zirconium titanium oxide (Zr₆Ti₂O) in #128, (210) surface plane / an ML model of the study of adsorption in HSE06+D4 (starting from r2SCAN's structures) / hydrogen adsorption energy E_ads at the HSE06-D4 level -1.4 eV
Pd-Zn compound Pd₄Zn in #166, (10-11) surface plane / ML-BEEF-vdW, on RPBE's structures / ΔE_ads of H* (DFT, BEEF-vdW) -0.4 eV
La3Al2Ge2 in C2/m, (20-1) surface / ML-r2SCAN / ΔE_C* (r2SCAN) 2.2 eV
HgGaTe2 in R-3m, (001) surface / ML-RPBE / RPBE ΔE_ads(*Cl) 0.0 eV
vanadium copper germanide (V₁₂CuGe₃) in #47, (112) surface plane / ML-RPBE / RPBE ΔE_ads(*N) -2.5 eV
scandium tantalum phosphide (Sc₃TaP₄) in #166, (10-11) surface plane / an ML model of the study of adsorption in HSE06+D4 (starting from r2SCAN's structures) / adsorption energy E_ads of CH₃ calculated using HSE06 with the D4 dispersion correction -0.1 eV
Te3Co4Ga in P4/mmm, (100) surface / ML-RPBE / RPBE ΔE_ads(*N) 0.8 eV
lanthanum nickel sulfide (La₁₁Ni₈S₈) in #81, (001) surface plane / ML-RPBE / RPBE ΔE_ads(*N) -0.7 eV